{"formula": "LaCo2Ti9", "sg": "I41/amd", "xc": "ML-r2SCAN", "L* (CIELAB colour)": 79.7}
{"formula": "CuPt", "sg": "P4/mmm", "xc": "ML-r2SCAN", "L* (CIELAB colour)": 83.0}
{"formula": "Ta3RhP3", "sg": "Cmcm", "xc": "ML-r2SCAN", "L* (CIELAB colour)": 77.3}
{"formula": "BiCdSb", "sg": "P1̄", "xc": "ML-r2SCAN+rVV10", "L* (CIELAB colour)": 85.4}